Estimated by a model fitted to DFT

[ML-hybrid DFT (HSE06)] ferroelectric orthorhombic HfO2, vanadium interstitial next to a tungsten atom occupying a hafnium lattice site (remark: shallow levels aren't counted): transition level ε(3-/4-) measured from the VBM = 5.41 eV
[ML-r2SCAN] rutile SnO2, interstitially diffusing Cr [+2]: migration barrier = 1.07 eV
[ML-HSE06] bixbyite In2O3, nearest-neighbor pair of Ca in place of one In atom and a Ca atom occupying an In site (remark: shallow levels aren't counted): charge transition level (-1/-2) below the conduction band minimum = 1.19 eV
[estimated HSE06] zinc-blende ZnSe, C on Se's site next to interstitial H: binding energy of the complex formed via C_Se(-1) + H_i(+1) → C_Se–H_i(0) = 1.87 eV
[ML-r2SCAN] cubic BN, interstitially diffusing Be in charge state +2: migration barrier = 1.69 eV
[ML-predicted HSE06] w-AlN, one Cl atom in an interstitial position immediately neighbouring P at a site normally held by Al (remark: shallow levels aren't counted): depth of the -1/-3 level below the CBM = 0.17 eV
[ML-estimated HSE06] monoclinic ZrO2, Cu_i-O_i complex: binding energy (positive if they attract) (Fermi level at the host's own trapped hole's level) = -1.19 eV
[surrogate HSE06] SiO2 [P3221], -2 state of substitutional S on the O sublattice diffusing with a O vacancy, α-quartz: rate-limiting migration barrier = 5.19 eV